Rough figures, taken from calculations and perturbed at random

According to approximate hybrid DFT (HSE06), As on N's site next to Zn on Ga's site in wurtzite GaN (P63mc) (remark: As_N–Zn_Ga can rearrange into a lower defect) has a transition level above valence band (+1/0) of 0.58 eV. At the approximate hybrid DFT (HSE06) level, Nb on Hf's site next to a vacancy of O in monoclinic HfO2 (P21/c) shows a transition level above valence band (-1/-2) of 5.61 eV. At the approximate hybrid DFT (HSE06) level, H at an interstitial site in β-SiC shows a transition level above valence band (+1/-1) of 1.61 eV. According to approximate hybrid DFT (HSE06), N on O's site in monoclinic ZrO2 (P21/c) has a transition level above valence band (+4/+2) of 0.8 eV.